Q: What does ML-DFT-HSE06 give for SnCs3Te3 (C2/c)?
A: The estimated electronic band gap is 1.82 eV.

Q: What does ML-DD-RSH-CAM with spin-orbit coupling give for Zn4MgTeSe4 (I-4)?
A: The estimated electronic band gap is 2.85 eV.

Q: What does ML-DFT-HSE06 give for Cu5VSr3P4O20 (P31m)?
A: The estimated electronic band gap is 2.55 eV.

Task: estimate the ML-DFT-HSE06 result for Gd2GeB2O8 (Pbcn).
Answer: estimated electronic band gap 6.60 eV

Task: estimate the ML-DFT-HSE06 result for C10H20Cl2CuF4O10 (P-1).
Answer: estimated electronic band gap 3.95 eV

Q: What does ML-DFT-HSE06 give for MgOHF (Pnma)?
A: The estimated electronic band gap is 6.96 eV.

Task: estimate the ML-QSGW result for Na5CuSnGe2PbSe9 (P-1).
Answer: estimated electronic band gap 2.64 eV

Task: estimate the ML-DFT-HSE06 result for Sr3EuF8 (I4/mmm).
Answer: estimated electronic band gap 3.06 eV

Task: estimate the ML-DD-r2SCANH result for ZnAl2SiN4 (I-42m).
Answer: estimated electronic band gap 5.40 eV

Q: What does ML-DFT-HSE06 give for FeCu2AgS4 (I-42m)?
A: The estimated electronic band gap is 0.00 eV.

Task: estimate the ML-DFT-HSE06 result for SeTi2O6 (P21/c).
Answer: estimated electronic band gap 3.54 eV

Q: What does ML-DFT-HSE06 give for PdCo2K2O6 (C2/m)?
A: The estimated electronic band gap is 3.41 eV.